ML-HSE06 on a learned potential's paths gives Eu migration by the interstitial mechanism in Eu(OH)Cl in P63mc (charge: 2, path: the easiest) a migration energy barrier of 1.69 eV. ML-r²SCAN+U gives WCu3ZnNbO9 in R3 a conduction-band effective mass of 2.33 m_0. ML-DFT (r2SCAN) gives ZrNa2Bi2O4S2 in I4/mmm a shear modulus G of 45.9 GPa. ML-r²SCAN+rVV10 gives amorphous Zn27.1Si15.3O57.6 (remark: a learned potential made the glass) a density of 4.13 g/cm^3. ML-r²SCAN+U+rVV10 gives the (100) surface of Cs3CdCl5 in I4/mcm an ionization energy of 5.98 eV. ML-DFT (r2SCAN) gives Nb2GaF11 in Ibam a conduction-band effective mass of 4.2 m_0. ML-DFT (r2SCAN) gives BaP2S6 in P42/m (300 K) a monoisotopic lattice thermal conductivity of 1.08 W/mK. ML-r²SCAN+rVV10 with HSE06 band edges gives single-layer MoSi2N4 supported on 1T-TaS2 (remark: this method failed a lab check) a Schottky barrier to the conduction band of 1.60 eV. ML-r²SCAN+rVV10 gives Pt8Sn3In2Zn3Ba4 in R-3m a plasma frequency ωp of 3.35 eV. ML-r²SCAN+rVV10 predicts that Ca2Sr2GeTe2 in Fdd2 has an E_f of -1.43 eV atom⁻¹. ML-r²SCANh gives YKO2 in R-3m a high-frequency dielectric constant of 3.21. ML-r²SCAN+rVV10 predicts that tetragonal PbTiO3(100) grown on monoclinic SrBiO3(10-1) (remark: this method failed a lab check) has a W_sep of 1.74 J/m^2. ML-r²SCAN+rVV10 predicts that Re(0001) in contact with Ti-terminated Ti3AlC2(0001) (312 MAX structure) (remark: this method failed a lab check) has a W_sep of 5.20 J/m^2. ML-r²SCAN+rVV10 predicts that single-layer MoS2 supported on Ta(111) has a work of adhesion W_adh for rigid separation of 2.30 J/m^2. ML-DFT (r2SCAN) predicts that AsSbS in C2 has an ion-clamped dielectric constant (r²SCAN) of 10.3. ML-DFT (r2SCAN) predicts that amorphous Si19.2Ca15.3La4.7O60.8 (remark: a learned potential made the glass) has an ε(0) of 10.1.